Machine-learning estimates, not calculations

formula	space group	system	functional	remark	result
bulk 2H-MoS2	-	complex of interstitial manganese and interstitial manganese	ML-predicted HSE06	-	binding energy evaluated at the conduction band's bottom 0.94 eV
monoclinic HfO2	-	Lu on Hf's site next to interstitial C	ML-HSE06	shallow levels aren't counted	+3/0 thermodynamic level (from VBM) 3.07 eV
SiO2	P3221	bromine migration by the interstitial mechanism, α-quartz, charge -1	ML-r2SCAN	-	migration barrier 0.3 eV
bulk hexagonal BN	-	one Cl atom in an interstitial position immediately neighbouring the N-on-B substitution	ML-predicted HSE06	-	energy gain upon N_B(0) + Cl_i(-1) → N_B–Cl_i(-1) 2.41 eV
w-AlN	-	nearest-neighbor pair of Lu in place of one Al atom and C on the N site	surrogate HSE06	shallow levels aren't counted	E_C − ε(0/-1) 3.3 eV
GeO2	P42/mnm	Se hopping via vacancies, rutile, on O's site, paired with a vacancy of O, charge +2	estimated r2SCAN	-	activation energy for migration 2.98 eV
ZnTe	F-43m	S_Te + V_Te complex in the -2 charge state, zinc-blende	ML-estimated r2SCAN	-	kinetic barrier to long-range diffusion 2.16 eV
β-Si3N4	-	interstitially diffusing Ta [+1]	estimated HSE06	-	energy barrier for diffusion (excluding formation) 0.96 eV